ML estimates for known or invented materials:

| formula | symmetry | theory | ΔE to next VB (same spin) [eV] |
|---|---|---|---|
| Sn₆VSr₅O₁₉ | P-1, triclinic | ML-r²SCAN+U | 1.204 |
| CoMn₂B₂Se₃S₃ | P-1, triclinic | ML-r²SCAN+U | 0.090 |
| CaCuTe₂O₆ | C2/c, monoclinic | ML-DFT-r2SCAN | 0.004 |
| Cr₂MgCaF₁₀ | P1, triclinic | ML-r²SCAN+U | 0.022 |
| PuAc₂Cu₃S₆ | C2/m, monoclinic | ML-r²SCAN+rVV10 | 0.036 |
| PbLa2Co3O9 | P-1 | ML-r²SCAN+U | 0.107 |
| AlCoNaF₆ | P-31c, trigonal | ML-r²SCAN+U | 0.000 |
| MnLi₂MgO₄ | Pmn2₁, orthorhombic | ML-r²SCAN+U | 0.008 |
| NiCs₂Cl₄F₂ | C2/m, monoclinic | ML-r²SCAN+rVV10 | 0.115 |
| MnSb₂O₄ | P4₂/mbc, tetragonal | ML-r²SCAN+U | 0.001 |
| SbNiCrO₅ | P-1, triclinic | ML-r²SCAN+U | 0.028 |
| K₅LiCe₂S₆O₂₄ | C2/m, monoclinic | ML-r²SCAN+U | 0.096 |
| VP₂O₇ | P2₁/c, monoclinic | ML-r²SCAN+U | 0.001 |
| Np₂MnNa₂Te₆ | P-1, triclinic | ML-DFT-r2SCAN | 0.056 |
| AuNiZrF₁₀ | Pm, monoclinic | ML-DFT-r2SCAN | 0.369 |
| BaCo₃O₁₃P₃ | P1, triclinic | ML-r²SCAN+U | 0.042 |
| AcMn2BiS6 | P21 | ML-r²SCAN+U | 0.030 |
| Ag₂Cu₈GeS₇ | P-1, triclinic | ML-DFT-r2SCAN | 0.019 |
| Ba3MgOs2O9 | P1 | ML-DFT-r2SCAN | 0.037 |
| CuPr₂F₅ | C2/c, monoclinic | ML-DFT-r2SCAN | 0.038 |
| Rb₂CeLaO₂Te₂ | Pcca, orthorhombic | ML-DFT-r2SCAN | 0.322 |
| InVScF₆ | P1, triclinic | ML-r²SCAN+U+rVV10 | 0.040 |
| V₂Rb₃CsH₂Br₁₀ | Fmm2, orthorhombic | ML-r²SCAN+U+rVV10 | 0.024 |
| MnPbI₆ | P-31m, trigonal | ML-r²SCAN+U+rVV10 | 0.026 |